| compound | theory | remark | n-type SBH [eV] |
|---|---|---|---|
| Ir3Ge7 (110) [Im-3m]/TeO3 (01-12) [R-3c] contact | ML-r2SCAN+rVV10 with HSE06 band edges | this method failed a lab check | 0.0 |
| PdCu3 (110) [Pm-3m]/C (111) [Fd-3m] contact, fit 3 | ML-r2SCAN+rVV10 with HSE06 band edges | this method failed a lab check | 4.3 |
| ZrSi (010) [Cmcm]/ZnS (111)A [F-43m] contact | ML-r2SCAN+rVV10 with HSE06 band edges | this method failed a lab check | 1.6 |
| Hf5Al3N (10-10) [P6_3/mcm]/Ba2Bi2O5 (011) [P2_1/c] contact | ML-r2SCAN+rVV10 with HSE06 band edges | this method failed a lab check | 0.2 |
| Mo3B2 (100) [P4/mbm]/KMgF3 (100) [Pm-3m] contact | ML-r2SCAN+rVV10 with HSE06 band edges | this method failed a lab check | 3.4 |
| Ti2AlN (0001) [P6_3/mmc]/ZrO2 (11-1) [P2_1/c] contact | ML-r2SCAN+rVV10 with HSE06 band edges | this method failed a lab check | 0.8 |
| ZrH2 (101) [I4/mmm]/TeO2 (100) [P4_12_12] contact | ML-r2SCAN+rVV10 with HSE06 band edges | this method failed a lab check | 1.5 |
| TiB2 (0001) [P6/mmm]/CaSnO3 (01-12) [R-3] contact, fit 2 | ML-r2SCAN+rVV10 with HSE06 band edges | this method failed a lab check | 0.6 |